Compound	Space group	Theory	Result
Hg<sub>3</sub>Cl<sub>2</sub>O<sub>3</sub>F	P1, No. 1	ML-r2SCAN+U+rVV10	ρ<sub>calc</sub> 7.3 g cm⁻³
ZrGeTe<sub>3</sub>S	Cmc2<sub>1</sub>, No. 36	ML-r2SCAN+rVV10 and r2SCAN	largest energy harvesting figure of merit e<sub>31</sub>,f²/ε 0.5 GPa